Estimates for ideal, clean interfaces

Within ML-predicted r2SCAN+rVV10, ZrAl<sub>3</sub>(001) (I4/mmm) grown on Ti<sub>2</sub>C(100) (Fd-3m) is found to have an ideal work of separation of 2.68 J/m^2.
Nb<sub>5</sub>Se<sub>4</sub>(100) (I4/m) grown on PtSn(10-10) (P6<sub>3</sub>/mmc) was studied in ML-predicted r2SCAN+rVV10, where its ideal work of separation equals 0.55 J/m^2.
Within ML-predicted r2SCAN+rVV10, a Ca(001) coating on calcite-type MgCO<sub>3</sub>(10−14) (remark: this method failed a lab check: a work of adhesion's change between two substrates) is found to have an ideal work of separation of 0.66 J/m^2.
Fm-3m Ag(110) on Im-3m Fe(111) was studied in ML-predicted r2SCAN+rVV10, where its ideal work of separation equals 2.52 J/m^2.
Within ML-predicted r2SCAN+rVV10, P63mc MoN(10-10) on Fm-3m TbAs(100) is found to have an ideal work of separation of 2.17 J/m^2.
P-3m1 Sc2C(01-11) on Cmcm FeAl6(001) was studied in ML-predicted r2SCAN+rVV10, where its ideal work of separation equals 2.48 J/m^2.
Within ML-predicted r2SCAN+rVV10, P63/mmc Nb2AlC(0001) on Pnma Cr3C2(101) is found to have an ideal work of separation of 5.03 J/m^2.
Within ML-predicted r2SCAN+rVV10, R-3 TiNb3O6(10-11) on Fm-3m PbSe(110) is found to have an ideal work of separation of 0.93 J/m^2.
Within ML-predicted r2SCAN+rVV10, YB<sub>6</sub>(111) (Pm-3m) grown on PdCoO<sub>2</sub>(0001) (R-3m) is found to have an ideal work of separation of 4.68 J/m^2.
Within ML-predicted r2SCAN+rVV10, Ti(0001) (P6<sub>3</sub>/mmc) grown on HfSiO<sub>4</sub>(100) (I4<sub>1</sub>/amd) (remark: this method failed a lab check: work of separation) is found to have an ideal work of separation of 1.97 J/m^2.
Ni(111) (Fm-3m) grown on ZrO<sub>2</sub>(101) (P4<sub>2</sub>/nmc) was studied in ML-predicted r2SCAN+rVV10 (remark: this method failed a lab check: work of separation), where its ideal work of separation equals 1.52 J/m^2.
TbHg(100) (Pm-3m) grown on NbRh<sub>3</sub>(100) (Pm-3m) was studied in ML-predicted r2SCAN+rVV10, where its ideal work of separation equals 3.95 J/m^2.